Estimated by a model fitted to DFT

formula	functional	remark	interfacial work of separation [J m-2]
TaN (112̄0) [P6̄m2] deposited on body-centered tetragonal Pa (110)	ML-estimated r²SCAN+rVV10	-	4.56
trigonal Sb₂Te (0001) deposited on cubic ScAl₃ (111)	ML-estimated r²SCAN+rVV10	-	0.92
hexagonal NbN (101̄0) deposited on hexagonal close-packed Os (0001)	ML-estimated r²SCAN+rVV10	-	3
tetragonal FePt (001) deposited on hexagonal Zr₅Al₃C (101̄0)	ML-estimated r²SCAN+rVV10	-	4.62
cubic LaSe (100) deposited on orthorhombic Y₃Ge₅ (001)	ML-estimated r²SCAN+rVV10	-	1.29
R-3 SbI3(01-12) on P42/mmc PtS(112)	ML-estimated r²SCAN+rVV10	-	0.72
L12 VRh₃ (111) deposited on cubic ZrRh₃ (111)	ML-estimated r²SCAN+rVV10	-	5.38
tetragonal Mo₂N (001) deposited on half-Heusler YNiSb (110)	ML-estimated r²SCAN+rVV10	this method failed a lab check: work of separation	2.41
tetragonal Nb₅Ge₃ (110) deposited on cubic Mo₃Si (110)	ML-estimated r²SCAN+rVV10	-	4.89
cubic TaC (100) deposited on hexagonal close-packed Os (0001)	ML-estimated r²SCAN+rVV10	-	3.57
cubic BaS (100) deposited on cubic LiBr (100)	ML-estimated r²SCAN+rVV10	-	0.33
orthorhombic CuTe (001) deposited on wurtzite-kesterite Ag₂ZnSiS₄ (010)	ML-estimated r²SCAN+rVV10	this method failed a lab check: work of separation	0.32
cubic CsF (100) deposited on half-Heusler YPtSb (100)	ML-estimated r²SCAN+rVV10	-	0.59
B2 LiTl (100) deposited on tetragonal Y₂BiO₂ (001)	ML-estimated r²SCAN+rVV10	-	1.81
cubic SrMg (100) deposited on cubic HfRu (110)	ML-estimated r²SCAN+rVV10	-	2.41
orthorhombic Mo₂C (111) deposited on M'-type GdTaO₄ (111̄)	ML-estimated r²SCAN+rVV10	this method failed a lab check: work of separation	1.94
L12 ScRh₃ (100) deposited on orthorhombic Ti₆Ge₅ (010)	ML-estimated r²SCAN+rVV10	-	4.69
Fd-3m YPt2(110) on Fd-3m PrPt2(100)	ML-estimated r²SCAN+rVV10	-	3.47
β-Co (110) deposited on cubic Sc₂O₃ (110)	ML-estimated r²SCAN+rVV10	this method failed a lab check: work of separation	1.98
hexagonal Zr₅Al₃C (0001) deposited on 4H-CdBr₂ (0001)	ML-estimated r²SCAN+rVV10	this method failed a lab check: work of separation	1.02
monoclinic Nb₆C₅ (021) deposited on cubic Fe (110)	ML-estimated r²SCAN+rVV10	-	3.17
face-centered cubic Th (100) deposited on orthorhombic Mo₂C (010)	ML-estimated r²SCAN+rVV10	-	4.05
Rh (001)/Ti-ended Ti₅Si₃ (101̄1) (Mn5Si3 structure) stack	ML-estimated r²SCAN+rVV10	this method has passed no lab check, and failed one on pairs that react	5.87
bct In (101) deposited on hexagonal Ta₄AlC₃ (0001)	ML-estimated r²SCAN+rVV10	-	3.02